Crystal  Symmetry  Case  Functional  Remark  Result
CoSi2(110) (Fm-3m) on CaF2(110) (Fm-3m)  -  -  ML-r2SCAN+rVV10  this method failed a lab check  work of separation per unit area 0.60 J/m²
InAlP2(110) with a PtGe overlayer  -  -  ML-r2SCAN meta-GGA  -  γ_int 0.60 J/m²
Ti3Ni electrode on SiO2  -  -  ML-r2SCAN meta-GGA  a learned potential made the glass  work per unit area to separate the interface without relaxation 3.00 J/m²
pyrochlore samarium dititanate  -  -  ML-r2SCAN0  -  ε_s 142
BaTiO3–LaLuO3 heterointerface, (001) orientation, at the in-plane lattice constant of PbSnO3  -  -  an ML model of a dielectric-dependent hybrid + SOC  this method failed a lab check  conduction-band offset (LaLuO3 minus BaTiO3) 3.59 eV
triclinic PdCrSnO6  P-1, No. 2  -  ML-r2SCAN meta-GGA  -  bulk modulus B 201 GPa
LaCeSe2S  Cmcm  -  ML-r2SCAN meta-GGA  -  plasma frequency 0.66 eV
Ti3Mn4Ge4  Immm  -  ML-r2SCAN meta-GGA  -  bulk modulus B 108 GPa
amorphous arsenic-tellurium-selenium (32 at.% As, 40 at.% Te and 28 at.% Se)  -  -  ML-r2SCAN with HSE06's shift  a learned potential made the glass; this method failed a lab check  estimated Tauc bandgap E_g 0.90 eV
monoclinic Mg8ZnCdO10  Cm, No. 8  -  ML-r2SCAN meta-GGA  -  hole effective mass 1.71 m0
orthorhombic Ti6Ru5OsP6  Amm2, No. 38  -  ML-r2SCAN+rVV10  -  estimated energy band gap 0.00 eV
cubic titanium phosphide  P2_13, No. 198  (100) face  ML-r2SCAN meta-GGA  -  workfunction 4.22 eV